Estimated by a model fitted to DFT

Formula	Method	Remark	Work of separation [J/m²]
Pca21 ZrO2(110) on Pnma AlO2H(100)	ML-r2SCAN+rVV10	-	1.5
I4/mmm HfH2(101) on Pnma HfSi(001)	ML-r2SCAN+rVV10	-	2.3
Im-3m W(100) on Fm-3m Li2S(110)	ML-r2SCAN+rVV10	this method failed a lab check: work of separation	1.4
cubic Rb2Se(110) on top of monoclinic LaTaO4(100)	ML-r2SCAN+rVV10	-	0.9
tetragonal BaNb4O6(001) on top of hexagonal BN(0001)	ML-r2SCAN+rVV10	this method failed a lab check: work of separation	0.6
hexagonal InN(0001)B on top of rhombohedral Sb2Te3(0001)	ML-r2SCAN+rVV10	-	0.7
cubic KBr(100) on top of CaFe2O4-type SrIn2O4(001)	ML-r2SCAN+rVV10	-	0.6
cubic RuAl(100) on top of L12 NbIr3(100)	ML-r2SCAN+rVV10	-	6.1
tetragonal CoPt(100) on top of cubic V3Si(100)	ML-r2SCAN+rVV10	-	4.5
Fm-3m Au(111) on R-3m Bi2Te3(0001)	ML-r2SCAN+rVV10	this method failed a lab check: work of separation	0.7
Fddd Ag2SeO4(001) on C2/c LuNbO4(110)	ML-r2SCAN+rVV10	-	0.9
monoclinic Ga2S3(010) on top of cubic SrS(100)	ML-r2SCAN+rVV10	-	0.5
trigonal TiSe2(0001) on top of tetragonal CsAgO(110)	ML-r2SCAN+rVV10	this method failed a lab check: work of separation	0.4
P6322 Ni3N(10-11) on Pbam PbZrO3(001)	ML-r2SCAN+rVV10	this method failed a lab check: work of separation	2.1
monoclinic In2Ge2O7(010) on top of orthorhombic SrCaSn(001)	ML-r2SCAN+rVV10	-	2.2
P6/mmm VB2(10-12) on Pm-3m PrMg(100)	ML-r2SCAN+rVV10	-	3.4
Pm-3m MgPd(100) on Fddd TiGe2(111)	ML-r2SCAN+rVV10	-	2.8
tetragonal W2B(101) on top of fcc Al(111)	ML-r2SCAN+rVV10	-	3.9
tetragonal Cu2ZnGeSe4(101) on top of orthorhombic Na3AgO2(011)	ML-r2SCAN+rVV10	-	1.3
orthorhombic SrSn(111) on top of orthorhombic W2C(101)	ML-r2SCAN+rVV10	-	2.6
film of Mo(110) on YB-terminated aluminium diboride-type YB2(11−21)	ML-r2SCAN+rVV10	this method has passed no lab check, and failed one on pairs that react	4.3
cubic TiW(110) [bcc (110)] on top of orthorhombic NiGe(001)	ML-r2SCAN+rVV10	-	3.7
tetragonal Nb5Si3(100) on top of CsCl-type SmRh(100)	ML-r2SCAN+rVV10	-	4.4
I4/mmm Mn2Au(001) on P-62m TaN(10-11)	ML-r2SCAN+rVV10	-	3